* monoclinic Ag2In2SSe3 (space group C2, #5), Mg_In defect: ML-DD-RSH-CAM (remark: further charges may be stable) transition level above valence band (0/-1) 0.09 eV
* tetragonal F4SnSr (space group P4/nmm, #129), Vac_F defect: ML-HSE06 (remark: further charges may be stable) transition level above valence band (0/-1) 4.23 eV
* orthorhombic AgCs2F4 (space group Cmce, #64), F_i defect: ML-r²SCAN with HSE06 band edges (remark: further charges may be stable) transition level above valence band (0/-1) 1.10 eV
* ZnGeN2 (space group I-42d), Li on Zn's site: ML-DD-RSH-CAM (remark: further charges may be stable) transition level above valence band (0/-1) 0.78 eV
* monoclinic As3SbSi2Zn2 (space group C2, #5), Ge_As defect: ML-HSE06 (remark: further charges may be stable) transition level above valence band (0/-1) 0.12 eV
* CsNbB2O6 (space group Pmn21), Ir on Nb's site: ML-r²SCAN with HSE06 band edges (remark: further charges may be stable) transition level above valence band (0/-1) 2.50 eV
* CaInGaO4 (space group Cmcm), Mg on Ga's site: ML-r²SCAN with HSE06 band edges (remark: further charges may be stable) transition level above valence band (0/-1) 1.36 eV
* y-yttrium disilicate, Eu_Y defect: ML-r²SCAN with HSE06 band edges (remark: further charges may be stable) transition level above valence band (0/-1) 4.28 eV
* orthorhombic BaCuScSeTe2 (space group Cmcm, #63), Mg_Sc defect: ML-r²SCAN+rVV10 with HSE06 band edges (remark: further charges may be stable) transition level above valence band (0/-1) 0.00 eV
* monoclinic pentabismuth heptaoxide nitrate (space group P21/c, #14), vanadium substitutional on Bi: ML-r²SCAN with HSE06 band edges (remark: further charges may be stable) transition level above valence band (0/-1) 3.09 eV
* chalcopyrite MgSb2Sn, Ga_Sn defect: ML-r²SCAN+rVV10 with HSE06 band edges (remark: further charges may be stable) transition level above valence band (0/-1) 0.00 eV
* pabstite (BaO9Si3Sn), Al_Sn defect: ML-r²SCAN with HSE06 band edges (remark: further charges may be stable) transition level above valence band (0/-1) 1.82 eV
* orthorhombic Na2O2Pd (space group Immm, #71), Na_Pd defect: ML-r²SCAN with HSE06 band edges (remark: further charges may be stable) transition level above valence band (0/-1) 0.93 eV
* Cr4MoWO12 (space group I4/m), Th on Mo's site: ML-HSE06 (remark: further charges may be stable) transition level above valence band (0/-1) 0.83 eV
* PdB12S11O54 (space group P1), O vacancy: ML-HSE06 (remark: further charges may be stable) transition level above valence band (0/-1) 2.81 eV
* triclinic Se3Si2 (space group P1, #1), Al_Si defect: ML-DD-RSH-CAM (remark: further charges may be stable) transition level above valence band (0/-1) 0.95 eV